Task: estimate the ML-r2SCAN with HSE06 band edges result for S on F's site in BaCa2(CO3)2F2 [Cmcm] (remark: further charges may be stable).
Answer: (0/-) CTL below the CBM 3.8 eV

Q: What does ML-r2SCAN+rVV10 with HSE06 band edges give for a Ni atom occupying an Au lattice site (Ni_Au) in Au2O7Se2 [Pba2] (remark: further charges may be stable)?
A: The (0/-) CTL below the CBM is 1.0 eV.

Task: estimate the ML-r2SCAN with HSE06 band edges result for Al on Sc's site in Sc2Se3 [Fddd] (remark: further charges may be stable).
Answer: (0/-) CTL below the CBM 0.0 eV

Task: estimate the ML-HSE06 result for Bi on Se's site in Cd2GeSe4 [I-42m] (remark: further charges may be stable).
Answer: (0/-) CTL below the CBM 0.7 eV

Q: What does ML-r2SCAN with HSE06 band edges give for Ge on F's site in CaTaF7 [P21/m] (remark: further charges may be stable)?
A: The (0/-) CTL below the CBM is 2.4 eV.

Q: What does ML-HSE06 give for F on Te's site in Ba4In2Te2Se5 [P4/mbm] (remark: further charges may be stable)?
A: The (0/-) CTL below the CBM is 1.2 eV.

Q: What does ML-r2SCAN with HSE06 band edges give for a Li atom occupying a Cd lattice site (Li_Cd) in CdSn2O5 (cadmium tin oxide) [Cmcm] (remark: further charges may be stable)?
A: The (0/-) CTL below the CBM is 1.4 eV.

Task: estimate the ML-r2SCAN with HSE06 band edges result for a Cl atom occupying an O lattice site (Cl_O) in BaC2F2O6Sr2 [Cmcm] (remark: further charges may be stable).
Answer: (0/-) CTL below the CBM 3.0 eV

Task: estimate the ML-HSE06 result for S on F's site in C15H13F [Cc] (remark: further charges may be stable).
Answer: (0/-) CTL below the CBM 1.8 eV

Q: What does ML-HSE06 give for a Li atom occupying a Cd lattice site (Li_Cd) in cadmium silicon diarsenide [I-42d] (remark: further charges may be stable)?
A: The (0/-) CTL below the CBM is 1.4 eV.

Q: What does ML-HSE06 give for N on Ge's site in GeO [Pca21] (remark: further charges may be stable)?
A: The (0/-) CTL below the CBM is 1.7 eV.

Task: estimate the ML-r2SCAN+rVV10 with HSE06 band edges result for a Mg atom occupying a Sc lattice site (Mg_Sc) in scandium sesquisulfide [R-3m] (remark: further charges may be stable).
Answer: (0/-) CTL below the CBM 2.3 eV

Task: estimate the ML-HSE06 result for B on C's site in Al5C3N [P63mc] (remark: further charges may be stable).
Answer: (0/-) CTL below the CBM 1.5 eV

Q: What does ML-r2SCAN with HSE06 band edges give for the C self-interstitial (C_i) in antifluorite diberyllium carbide (remark: further charges may be stable)?
A: The (0/-) CTL below the CBM is 0.5 eV.

Q: What does ML-HSE06 give for N on S's site in ZnIn2S4 [P-3m1] (remark: further charges may be stable)?
A: The (0/-) CTL below the CBM is 1.0 eV.

Task: estimate the ML-HSE06 result for B on As's site in Rb3BAs2 [C2/c] (remark: further charges may be stable).
Answer: (0/-) CTL below the CBM 0.6 eV